Estimates, from a fitted model

# ML-estimated elastic constant c44 [gigapascals]
Cr0.98Nb0.02: 100
LiTbO2: 56
HoFe2N2C: 61
CaAl3: 45
KTl2CdAgI6: 6.8
Ba(ClO3)2 (barium chlorate): 10
Li3CdI5: 9
Hf0.9Nb0.1B0.94: 160
Sc2N: 48
BaRbF3: 14
PCu: 49
MnCl4: 6.0
Ti3Sb7: 45
Eu2Cd13Sb10: 11
Pb3Sn: 18
Sc2S2.3O0.7: 51
BaSc3N4: 68
Co3Ge: 48
Y6Co: 23
Al0.8Co6.32Nb0.088W0.792: 160
Ti4Ga3: 78
LaAsS4: 20
AlAsS4: 18
Cd0.95Mg0.05: 18
P6/mmm Ti0.98Hf0.02B1.97: 260
LaCu: 17
CsSm2F7: 23
N5Ge3: 210
KYbO2: 43
Ti0.08W0.92: 140
Yb3Ga5O12: 90
ZrMn2Ru4Si6: 110